Approximate values from a learned model for real and hypothetical materials.

compound  symmetry  system  theory  energy to exchange two nearby atoms [eV]
BiSbSe3  No. 10  interchange of one Bi atom and one Sb atom, charge: 0  ML-r2SCAN+rVV10  -0.04